Ba3Pd4Cu2 [Cmcm] by ML-r²SCAN -> B0 56 GPa